Machine-learning estimates, not calculations

ML-r²SCAN+rVV10 predicts that cubic K2O(110) on top of monoclinic As2Se3(010) has a work of separation of 0.55 J/m².

ML-r²SCAN+rVV10 predicts that Fm-3m Co2MnGa(110) on Pnma CoB(210) has a work of separation of 4.37 J/m².

ML-r²SCAN+rVV10 predicts that monoclinic TaSb2(001) on top of orthorhombic antiperovskite Sr3SiO(100) (remark: this method failed a lab check: work of separation) has a work of separation of 1.59 J/m².

ML-r²SCAN+rVV10 predicts that rhombohedral Sb(01-15) on top of cubic Laves phase YNi2(111) has a work of separation of 2.63 J/m².

ML-r²SCAN+rVV10 gives orthorhombic RuSb2(110) on top of cubic Na2S(110) a work of separation of 0.58 J/m².

ML-r²SCAN+rVV10 predicts that rhombohedral Ni3S2(21-31) on top of D88 Ti5Si3(10-10) has a work of separation of 3.47 J/m².

ML-r²SCAN+rVV10 predicts that a Cu(001)/MgB-terminated MgB2(10−14) stack (remark: this method has passed no lab check, and failed one on pairs that react) has a work of separation of 2.78 J/m².

ML-r²SCAN+rVV10 gives I4/mcm Cr5B3(001) on Pnnm CuSe2(010) a work of separation of 3.87 J/m².

ML-r²SCAN+rVV10 predicts that tetragonal Ti2N(110) on top of hexagonal Ti(10-11) has a work of separation of 4.45 J/m².

ML-r²SCAN+rVV10 gives R3m NiS(02-21) on P63/mmc Be(0001) a work of separation of 2.03 J/m².

ML-r²SCAN+rVV10 gives an Al(111)/W5Si3(101) stack (remark: this method has passed no lab check, and failed one on pairs that react) a work of separation of 3.3 J/m².

ML-r²SCAN+rVV10 predicts that hexagonal Ti2InN(0001) on top of perovskite YScO3(110) (remark: this method failed a lab check: work of separation) has a work of separation of 2.16 J/m².

ML-r²SCAN+rVV10 gives orthorhombic ZrTe5(010) on top of α-Ti3AlC2(0001) a work of separation of 2.39 J/m².

ML-r²SCAN+rVV10 gives Pm-3m MgPd(100) on P63/mmc Sr(0001) a work of separation of 2.35 J/m².

ML-r²SCAN+rVV10 predicts that hexagonal Ru(0001) on top of pyrochlore Bi2Ru2O7(111) has a work of separation of 2.8 J/m².

ML-r²SCAN+rVV10 predicts that Fd-3m ScNi2(111) on Pm-3m ScPd3(111) has a work of separation of 3.75 J/m².